| crystal | space group | theory | Debye characteristic temperature [K] |
|---|---|---|---|
| Ga2In | Fd-3m, No. 227 | ML-DFT-r2SCAN | 125 |
| Ga5Ag4Al | P4/mmm | ML-DFT-r2SCAN | 178 |
| NbPd6Rh | P4/mmm, No. 123 | ML-DFT-r2SCAN | 351 |
| Os2RhNi3 | Cmmm, No. 65 | ML-DFT-r2SCAN | 428 |
| SnH | Cmce | ML-r²SCAN+rVV10 | 191 |
| LaPt4Cu3 | R-3m | ML-DFT-r2SCAN | 252 |
| FeIr7PdRh2Au | P63/mmc | ML-DFT-r2SCAN | 348 |
| SrReHg5Os3 | Pmn2_1, No. 31 | ML-DFT-r2SCAN | 161 |
| SrTi6Al6 | R3, No. 146 | ML-DFT-r2SCAN | 499 |
| SnCoRuGe | F-43m | ML-DFT-r2SCAN | 282 |
| Sc6NiGa5 | Cmmm, No. 65 | ML-DFT-r2SCAN | 344 |
| Sr3Ca2Ga5Rh5 | I4/m, No. 87 | ML-r²SCAN+rVV10 | 250 |
| SrAg3B4Pt20 | C2/c | ML-DFT-r2SCAN | 241 |
| BaCu3Si2IrRh5 | P4/nmm, No. 129 | ML-DFT-r2SCAN | 327 |
| Mn6WC5 | Immm | ML-DFT-r2SCAN | 605 |
| Ba2PbCr2O6 | I4/mmm, No. 139 | ML-r²SCAN+U | 395 |
| Sc2Se2S | Immm | ML-DFT-r2SCAN | 360 |
| La4Cu3O4Se4 | I-42m, No. 121 | ML-DFT-r2SCAN | 297 |
| SrAlAs3 | I4mm, No. 107 | ML-DFT-r2SCAN | 228 |
| Ga4Au5Sn | P4/mmm, No. 123 | ML-DFT-r2SCAN | 131 |
| La2GeS | P4/mmm | ML-r²SCAN+rVV10 | 291 |
| Tm3Ru2Ga9 | Immm, No. 71 | ML-DFT-r2SCAN | 353 |
| W2MoIn8 | C2/m, No. 12 | ML-r²SCAN+U | 260 |
| Sr2NiRhAl6 | R-3m | ML-DFT-r2SCAN | 421 |
| VCu8 | I4/mmm, No. 139 | ML-DFT-r2SCAN | 372 |
| Cr2Pt2Al7 | I-4m2, No. 119 | ML-DFT-r2SCAN | 436 |
| TaTiSiGeBAs | P4mm, No. 99 | ML-DFT-r2SCAN | 517 |
| YAuCu2 | Cmcm, No. 63 | ML-DFT-r2SCAN | 210 |
| FrCu2TaSe4 | Ama2 | ML-r²SCAN+rVV10 | 154 |
| Cs6CuGe2O8 | P-1, No. 2 | ML-DFT-r2SCAN | 190 |
| ZnIn2HfO6 | P63/m | ML-DFT-r2SCAN | 385 |
| Ba4AlZn7Ag12 | C2/m | ML-DFT-r2SCAN | 180 |